ML estimates for known or invented materials.

With ML-DD-RSH-CAM, we obtain for a P_Si center in Zn2GeSiN4 (space group I-4) (remark: further charges may be stable) a (+/0) donor level above the valence band of 4.7 eV.
With ML-r2SCAN+rVV10, we obtain for ScBi2As2 (space group R-3m) an estimated band gap Eg of 0.0 eV.
With an ML model of the study of adsorption in HSE06+D4 (starting from r2SCAN's structures), we obtain for the (001) facet of Nb2Te (space group P4/nmm) an E_ads(O) from HSE06+D4 of 1.4 eV.
Calculations on a-(ZnO)0.54(SnO2)0.33(MgO)0.13 with ML-r2SCAN+rVV10 (remark: a learned potential made the glass) yield a mass density (ρ) of 5.8 g/cm3.
With ML-r2SCAN with HSE06 band edges, we obtain for Ti vacancy in Tm2TiO5 (space group Pnma) (remark: further charges may be stable; 4f levels left out) a (0/−) acceptor level above the valence band of 1.9 eV.
Calculations on Al at infinite dilution in arsenic (As) (space group R-3m) with ML-r2SCAN+rVV10 yield a solution energy relative to the elemental solute of 0.1 eV.
With ML-DFT-r2SCAN, we obtain for Sr3Y12Mg11Sc6Cu3Si9 (space group P-4m2) a B0 of 57 GPa.
Calculations on the (102) facet of BaZn4O5 (space group I-4) with ML-DFT-r2SCAN yield a specific surface energy of 0.8 J m-2.